crystal & space group & theory & remark & result \\
\hline
a-Ti$_{0.4}$Nb$_{0.35}$Ta$_{0.21}$Ge$_{0.04}$O$_{2.28}$ & - & ML-r2SCAN+rVV10 & a learned potential made the glass & gravimetric density 4.96 g cm⁻³ \\
InPSe3O & P1 & ML-r2SCAN and r2SCAN+rVV10 & - & static k value 9.1 \\